Rough figures, taken from calculations and perturbed at random

When a complex of La on the Zr site and a H_i interstitial in zircon-type ZrSiO4 is calculated with approximate HSE06, the association energy for La_Zr(+1) + H_i(+1) → La_Zr–H_i(+2) is -0.08 eV. We ran approximate HSE06 on a niobium atom occupying a zirconium site paired with a V_O vacancy in monoclinic ZrO2 (P21/c) and found that its complex binding energy with E_F at the conduction band's bottom is 0.21 eV. We ran approximate HSE06 on a complex of a C_N substitution and a V_B vacancy in h-BN (remark: C_N–v_B(+2) can rearrange into a lower defect; C_N–v_B can rearrange into a lower defect; v_B can rearrange into a lower defect) and found that its binding energy of the complex formed via C_N(+1) + v_B(0) + h⁺ → C_N–v_B(+2) is 7.78 eV. When a single F atom replacing O and the F-on-O substitution on neighbouring sites in bixbyite Y2O3 is calculated with approximate HSE06, the complex binding energy with E_F at the conduction band's bottom is -0.22 eV. We ran approximate HSE06 on the F_O-Si_Hf complex in hafnon (HfSiO4) and found that its complex binding energy for total charge +2 is 0.72 eV. When Si on Al's site next to a vacancy of O in rhombohedral LaAlO3 is calculated with approximate HSE06, the pair binding energy (Si_Al(+1) + v_O(0) → Si_Al–v_O(+1)) is 0.33 eV. We ran approximate HSE06 on Au on Si's site next to interstitial Li in diamond cubic Si (Fd-3m) and found that its binding energy, neutral complex from neutral partners is 1.05 eV. We ran approximate HSE06 on a carbon atom occupying a nitrogen site paired with substitutional silicon on the gallium sublattice in wurtzite GaN (remark: the host may rearrange around C_N(+3)) and found that its binding energy evaluated at the valence band's top is -0.19 eV. When the Li_Ga-Li_Ga complex in β-Ga2O3 (C2/m) is calculated with approximate HSE06, the binding energy of the 0 complex is 2.12 eV. When Mg on Ga's site next to Mg on Ga's site in ZB GaAs is calculated with approximate HSE06, the complex binding energy with E_F at the valence band's top is -0.21 eV. When a N_O substitution beside a Hf_In substitution in bixbyite In2O3 (Ia-3) is calculated with approximate HSE06, the stabilization energy of the pair in Hf_In(+1) + N_O(-1) → Hf_In–N_O(0) is 0.44 eV. We ran approximate HSE06 on a complex of F replacing an O atom and a Hf atom occupying a Ge site in alpha-quartz GeO2 (remark: F_O–Hf_Ge(-1) has rearranged away from the named sites) and found that its charge-conserving binding energy for F_O(-1) + Hf_Ge(0) → F_O–Hf_Ge(-1) is 0.79 eV. When an Al atom occupying a Zn site next to a H_i interstitial in InGaZnO4 (P2/m) (an ordered alloy) is calculated with approximate HSE06, the binding energy of the +2 complex is -0.11 eV. We ran approximate HSE06 on a H_i interstitial beside aluminum replacing a germanium atom in germanium and found that its binding energy (positive if they attract) (Al_Ge(-1) + H_i(+1) → Al_Ge–H_i(0)) is 0.43 eV. When C on N's site next to interstitial H in β-Si3N4 is calculated with approximate HSE06, the equilibrium binding energy at the valence band's top is -0.77 eV. When one F atom in place of a host O atom and F on the O sublattice side by side in α-Al2O3 is calculated with approximate HSE06, the binding energy with the Fermi level at the conduction band's bottom is 0.51 eV. We ran approximate HSE06 on the Zn-on-Sn substitution next to the In-on-Sn substitution in rutile SnO2 (remark: the host may rearrange around In_Sn–Zn_Sn(-1)) and found that its complex binding energy with E_F at mid-gap is -0.03 eV. We ran approximate HSE06 on one La atom in place of a host Hf atom with Mg on the Hf sublattice as its nearest neighbour in monoclinic HfO2 (remark: the host may rearrange around La_Hf–Mg_Hf(0)) and found that its neutral binding energy is 0.92 eV. We ran approximate HSE06 on the La_Hf-Mg_Hf complex in HfZrO4 (Pc) (an ordered alloy) and found that its binding energy with the Fermi level at the conduction band's bottom is -0.09 eV. When S on As's site next to S on As's site in In0.5Ga0.5As, with In and Ga in alternate (001) planes (the real alloy is mostly random) is calculated with approximate HSE06, the charge-conserving binding energy for S_As(+1) + S_As(+1) → S_As–S_As(+2) is 0.09 eV. When B on Si's site next to Be on Si's site in 4H-SiC is calculated with approximate HSE06, the binding energy (positive if they attract) (B_Si(-1) + Be_Si(-2) → B_Si–Be_Si(-3)) is -1.1 eV. We ran approximate HSE06 on the V_O defect paired with F substituting for O at nearest-neighbour distance in rock-salt MgO and found that its pair binding energy (F_O(+1) + v_O(0) → F_O–v_O(+1)) is 0.09 eV. We ran approximate HSE06 on Na occupying one Zn site in the first coordination shell of the O vacancy in zincite (ZnO) (remark: a level of Na_Zn may be missing) and found that its binding energy with the Fermi level at mid-gap is 1.4 eV. When the nearest-neighbour pair of N substituting for S and N at a site normally held by S in tungstenite (WS2) (P63/mmc) is calculated with approximate HSE06 (remark: N_S–N_S(-2) has its parts in two layers), the binding energy evaluated at the conduction band's bottom is 0.07 eV.